Values estimated by a neural network (not simulated directly).

interface of AlSb₀.₈₁₂₅As₀.₁₈₇₅ with InSb (substrate: Al₀.₇₅Ga₀.₂₅Sb(001))
functional: ML-HSE06+SOC
remark: this method failed a lab check
conduction band lineup (InSb measured from AlAs₀.₁₈₇₅Sb₀.₈₁₂₅): -0.51 eV

Si0.125Ge0.84375Sn0.03125/In0.5625Al0.4375As0.4375P0.5625 on GaAs(001)
functional: ML-HSE06+SOC
remark: this method failed a lab check
conduction band lineup (In₀.₅₆₂₅Al₀.₄₃₇₅As₀.₄₃₇₅P₀.₅₆₂₅ measured from Si₀.₁₂₅Ge₀.₈₄₃₇₅Sn₀.₀₃₁₂₅): 0.21 eV